In0.5625Ga0.4375As/MgS0.125Se0.75Te0.125 on CdS0.125Se0.875(110) was studied in ML-HSE06 + SOC (remark: this method failed a lab check), where its CBO (second layer − the first layer) equals 1.24 eV. Within ML-HSE06 + SOC, In0.0625Al0.9375As/AlP0.3125Sb0.6875 on GaSb(110) (remark: this method failed a lab check) is found to have a CBO (second layer − the first layer) of 0.37 eV. Within ML-HSE06 + SOC, the In₀.₃₁₂₅Al₀.₆₂₅Ga₀.₀₆₂₅Sb/InₓGa₁₋ₓSb (x = 0.25) heterojunction (substrate: InAs(001)) (remark: this method failed a lab check) is found to have a CBO (second layer − the first layer) of -0.51 eV. the ZnSe₁₋ₓTeₓ (x = 0.5)/GaAs heterojunction (substrate: GaAs(001)) was studied in ML-HSE06 + SOC (remark: this method failed a lab check), where its CBO (second layer − the first layer) equals -0.46 eV. Within ML-HSE06 + SOC, the In₀.₇₅Ga₀.₂₅As₀.₅₆₂₅P₀.₄₃₇₅/Al₀.₆₈₇₅Ga₀.₃₁₂₅As₀.₇₅Sb₀.₂₅ heterojunction (substrate: GaAs(001)) (remark: this method failed a lab check) is found to have a CBO (second layer − the first layer) of 0.57 eV. the AlₓGa₁₋ₓN (x = 0.9375)/InₓGa₁₋ₓN (x = 0.125) heterojunction (substrate: In₀.₂₅Ga₀.₇₅N(0001)) was studied in ML-HSE06 + SOC (remark: this method failed a lab check), where its CBO (second layer − the first layer) equals -1.37 eV. Within ML-HSE06 + SOC, the Al₀.₂₅Ga₀.₇₅As₀.₇₅P₀.₂₅/InₓAl₁₋ₓAs (x = 0.125) heterojunction (substrate: Zn₀.₅Cd₀.₅Te(110)) (remark: this method failed a lab check) is found to have a CBO (second layer − the first layer) of 0.54 eV. Within ML-HSE06 + SOC, the In₀.₇₅Al₀.₁₈₇₅Ga₀.₀₆₂₅As₀.₇₅Sb₀.₂₅/AlAs₁₋ₓSbₓ (x = 0.8125) heterojunction (substrate: InP(001)) (remark: this method failed a lab check) is found to have a CBO (second layer − the first layer) of 0.72 eV. Within ML-HSE06 + SOC, the AlₓGa₁₋ₓAs (x = 0.75)/Hg₀.₅₆₂₅Cd₀.₄₃₇₅S₀.₅₆₂₅Se₀.₄₃₇₅ heterojunction (substrate: InP(001)) (remark: this method failed a lab check) is found to have a CBO (second layer − the first layer) of -1.28 eV. Within ML-HSE06 + SOC, the GaAs₁₋ₓPₓ (x = 0.0625)/GaAs₁₋ₓSbₓ (x = 0.5625) heterojunction (substrate: In₀.₅₅Ga₀.₄₅As(110)) (remark: this method failed a lab check) is found to have a CBO (second layer − the first layer) of 0.47 eV. Within ML-HSE06 + SOC, the In₀.₆₂₅Ga₀.₃₇₅As₀.₆₈₇₅P₀.₃₁₂₅/Al₀.₂₅Ga₀.₇₅As₀.₂₅Sb₀.₇₅ heterojunction (substrate: In₀.₆₂₅Al₀.₃₇₅As(001)) (remark: this method failed a lab check) is found to have a CBO (second layer − the first layer) of 0.76 eV. In0.375Ga0.625As/Al0.4375Ga0.5625As on GaAs(001) was studied in ML-HSE06 + SOC (remark: this method failed a lab check), where its CBO (second layer − the first layer) equals 0.71 eV.